Learned estimates of DFT results for real and hypothetical materials (not first-principles results)

Formula & Theory & Remark & Volumetric mass density [g/cm³] \\
\hline
amorphous Ta49Zr27Al24 oxide & ML-r2SCAN+rVV10 & a learned potential made the glass & 6.4 \\
amorphous Te–Zr–Ge–Al–O (20.3 at.% Te, 7.4 at.% Zr, 3.4 at.% Ge, 2.7 at.% Al and 66.2 at.% O) & ML-r2SCAN+rVV10 & a learned potential made the glass & 5.1 \\
amorphous Co70Si13B13Sr4 & ML-r2SCAN & a learned potential made the glass & 7.3 \\
amorphous Al–La–Y–Ti–O (19.7 at.% Al, 11 at.% La, 5.5 at.% Y, 3.1 at.% Ti and 60.6 at.% O) & ML-r2SCAN+rVV10 & a learned potential made the glass & 4.6 \\